Machine-learning estimates, not calculations

Q: What does surrogate DFT-HSE06 give for Ga on Cd's site next to O on Te's site in zinc-blende CdTe in F-43m (remark: shallow levels aren't counted)?
A: The transition level above valence band (+1/-1) is 1.49 eV.

Q: What does surrogate DFT-HSE06 give for the hydrogen-sodium pair (H_{i}–Na_{i}) in Si (elemental silicon)?
A: The binding energy (positive if they attract) (H_i(+1) + Na_i(+1) → H_i–Na_i(+2)) is -0.32 eV.